# Output of a DFT surrogate for real and hypothetical materials

[ML-r²SCAN+rVV10, from the Fermi surface] ThAl5Sn in Cm: mean plasma energy ħω_p = 4.61 eV
[ML-DFT (r2SCAN)] La3Mg2Ga20Au5 in I-43m: bulk modulus B = 79 GPa
[ML-r²SCAN+rVV10 with HSE06 band edges] lithium orthoantimonate (Li3SbO4) in P2/c, O self-interstitial (remark: further charges may be stable): (0/+1) donor level above the valence band = 1.69 eV
[ML-r²SCAN+rVV10] Cs6K2Hf3V6O25 in P4/mmm: estimated E_g = 3.16 eV
[ML-RPBE] TbPo in Fm-3m, (100) surface: RPBE adsorption energy of O = -1.28 eV
[ML-r²SCAN+rVV10] FrKScInBr4Cl4 in P-1: CBM effective mass = 4.1 m_0
[ML-r²SCAN+rVV10] a-Ta2O5-TiO2-Al2O3 (molar ratio 48:40:12) (remark: a learned potential made the glass): density ρ = 6.33 g cm⁻³
[ML-HSE06+SOC] interface of In0.125Al0.8125Ga0.0625N with MgZnO (Mg content 12.5%), pseudomorphic on GaN(0001) (remark: this method failed a lab check): band offset VBM(In0.125Al0.8125Ga0.0625N) − VBM(Mg0.125Zn0.875O) = -0.40 eV